Estimated by a model fitted to DFT

- α-quartz SiO2, nearest-neighbor pair of Zn at a Si site and a S_O substitution: estimated HSE06 binding energy of the +1 complex 4.78 eV
- CuAu-I ordered InGaAs2, single Ga atom replacing As in the first coordination shell of Hf on the In sublattice, an ordered alloy: surrogate HSE06 neutral-state association energy 0.93 eV
- ZnO (P63mc), migration of interstitial Nb, wurtzite, charge +5: surrogate r2SCAN migration barrier 1.56 eV
- monoclinic ZrO2 (P21/c), one P atom in place of a host Zr atom immediately neighbouring Hf at a site normally held by Zr: ML-estimated HSE06 (remark: shallow levels aren't counted) energy of the +1/-1 transition above the valence band top 4.11 eV
- zinc-blende ZnTe, Be atom occupying a Zn site next to a Zn_i interstitial: estimated HSE06 fixed-charge binding energy (q = +2) 0.26 eV
- BeO (P63mc), Sr_Be–V_Be complex [-2], wurtzite: ML-predicted r2SCAN long-range migration barrier 2.42 eV
- In2O3, vacancy-assisted N on O sites (with V_O) [-1], bixbyite: surrogate r2SCAN migration energy 2.36 eV
- diamond cubic Si (Fd-3m), extra, interstitial H atom next to a Ni_i interstitial: ML-predicted HSE06 binding energy in the neutral charge state 0.45 eV